Ir(111) on OsB2(110) (ruthenium diboride structure) by ML-r2SCAN+rVV10 (remark: this method failed a lab check) -> interfacial work of separation 4.43 J m⁻²
Pb(001) on a Sr2TiO4(001) (K2NiF4 structure) substrate by ML-r2SCAN+rVV10 (remark: this method failed a lab check) -> interfacial work of separation 0.50 J m⁻²
Pb(111) on YOF(0001) (rhombohedral oxyfluoride structure) by ML-r2SCAN+rVV10 (remark: this method failed a lab check) -> interfacial work of separation 0.31 J m⁻²
Au(111) on a LiGaO2(100) (β-NaFeO2 structure) substrate by ML-r2SCAN+rVV10 (remark: this method failed a lab check) -> interfacial work of separation 1.27 J m⁻²
Sr(111) on a LiAlO2(100) (γ-LiAlO2 structure) substrate by ML-r2SCAN+rVV10 (remark: this method failed a lab check) -> interfacial work of separation 0.47 J m⁻²
Au(001) on a V-terminated V2AlC(0001) (211 MAX structure) substrate by ML-r2SCAN+rVV10 (remark: this method failed a lab check) -> interfacial work of separation 4.33 J m⁻²
Ir(111) on a Sn-terminated Zr2SnC(0001) (211 MAX structure) substrate by ML-r2SCAN+rVV10 (remark: this method failed a lab check) -> interfacial work of separation 3.62 J m⁻²
Au(111) on a ZrSi2(001) (C49 structure) substrate by ML-r2SCAN+rVV10 (remark: this method failed a lab check) -> interfacial work of separation 2.51 J m⁻²
La(111) on a S-terminated Ti2SC(0001) (211 MAX structure) substrate by ML-r2SCAN+rVV10 (remark: this method failed a lab check) -> interfacial work of separation 2.95 J m⁻²
NiAl(110) on a Sb2O3(100) (valentinite structure) substrate by ML-r2SCAN+rVV10 (remark: this method failed a lab check) -> interfacial work of separation 0.40 J m⁻²
V(110) on MoN(0001) (δ-MoN structure) by ML-r2SCAN+rVV10 (remark: this method failed a lab check) -> interfacial work of separation 5.82 J m⁻²
Sr(001) on C(111) (diamond structure) by ML-r2SCAN+rVV10 (remark: this method failed a lab check) -> interfacial work of separation 1.29 J m⁻²
Sb(0001) on PtSi(111) (MnP structure) by ML-r2SCAN+rVV10 (remark: this method failed a lab check) -> interfacial work of separation 1.01 J m⁻²
CuPd(110) on a TaN-terminated TaN(0001) (ε-TaN structure) substrate by ML-r2SCAN+rVV10 (remark: this method failed a lab check) -> interfacial work of separation 2.38 J m⁻²
Ag(111) on an AlN(10−10) (wurtzite structure) substrate by ML-r2SCAN+rVV10 (remark: this method failed a lab check) -> interfacial work of separation 1.50 J m⁻²
Sr(001) on a Ti-terminated Ti2GaC(0001) (211 MAX structure) substrate by ML-r2SCAN+rVV10 (remark: this method failed a lab check) -> interfacial work of separation 1.77 J m⁻²